orthorhombic ScNaAl in Cmcm / ML-r2SCAN / bulk elastic modulus: 28.0 GPa
LaSc2Sr3RhIr2 in Amm2 / ML-r2SCAN / bulk elastic modulus: 54 GPa
orthorhombic Ba₂Cr₇Ge in Pmm2 / ML-r2SCAN / bulk elastic modulus: 38.2 GPa
BaGaCuSeS10 in I212121 / ML-r2SCAN / bulk elastic modulus: 22.6 GPa
hexagonal CoNi₂GePd in P-6 / ML-r2SCAN / bulk elastic modulus: 192 GPa
tetragonal Co₃ZnGe₄ in P4/mmm / ML-r2SCAN / bulk elastic modulus: 148 GPa
cubic PdMnIrGa in F-43m / ML-r2SCAN / bulk elastic modulus: 196 GPa
rhombohedral Cd₂ZrHfO₆ in R3 / ML-r2SCAN / bulk elastic modulus: 171 GPa
tetragonal MnCo₂Ru in P4/mmm / ML-r2SCAN / bulk elastic modulus: 177 GPa
Mg2Cr3ScS8 in R-3m / ML-r2SCAN / bulk elastic modulus: 83 GPa
hexagonal Er₂CoAl₃ in P6₃/mmc / ML-r2SCAN / bulk elastic modulus: 93 GPa
monoclinic Bi₂Sn₃Sb₆ in C2/m / ML-r2SCAN+rVV10 / bulk elastic modulus: 44.8 GPa
triclinic HgGe₁₂Te₄Au₄S₂₃ in P-1 / ML-r2SCAN / bulk elastic modulus: 16.7 GPa
YSn2Zn in P63/mmc / ML-r2SCAN / bulk elastic modulus: 63 GPa
cubic Sm₂Cr₃Sn₅ in I-43m / ML-r2SCAN / bulk elastic modulus: 66 GPa
triclinic C₁₂H₁₄O₁₆Ni₃ in P-1 / ML-r2SCAN+rVV10 / bulk elastic modulus: 36.8 GPa